Neural-network predictions for known or invented materials.

## Ti4Fe2Al5 (space group P2/m)
ML-r2SCAN meta-GGA results
K_0: 116 GPa